Estimated by a model fitted to DFT

With ML-estimated r2SCAN+rVV10, we obtain for Im3̄m Cr(100) on top of P4₂/mnm CoF₂(110) (remark: this method failed a lab check: work of separation) a work of separation of 1.29 J/m².
Calculations on Pm3̄m NbIr₃(110) on top of P6₃/mmc Hf(101̄1) with ML-estimated r2SCAN+rVV10 yield a work of separation of 6.19 J/m².